{"formula": "In₂Ag₂Se₃S", "sg": "C2", "xc": "ML-r²SCAN+rVV10 and r²SCAN", "strongest infrared line's intensity [km/mol]": 307}
{"formula": "Al₂BiS₄", "sg": "P4/nnc", "xc": "ML-DFT (r2SCAN)", "strongest infrared line's intensity [km/mol]": 1267}
{"formula": "CaTe3", "sg": "P-421m", "xc": "ML-r²SCAN+rVV10 and r²SCAN", "strongest infrared line's intensity [km/mol]": 395}
{"formula": "UYK₂S₂ClO₁₁", "sg": "P2₁/m", "xc": "ML-DFT (r2SCAN)", "strongest infrared line's intensity [km/mol]": 2174}
{"formula": "C₁₆H₁₅NO₈", "sg": "P1̄", "xc": "ML-DFT (r2SCAN)", "strongest infrared line's intensity [km/mol]": 4500}
{"formula": "ScAl8TeAu7Se8S7", "sg": "P3m1", "xc": "ML-DFT (r2SCAN)", "strongest infrared line's intensity [km/mol]": 2365}
{"formula": "Bi(HCO₂)₃", "sg": "Cmcm", "xc": "ML-DFT (r2SCAN)", "strongest infrared line's intensity [km/mol]": 3269}
{"formula": "NbCsI₆", "sg": "C2/c", "xc": "ML-r²SCAN+rVV10 and r²SCAN", "strongest infrared line's intensity [km/mol]": 491}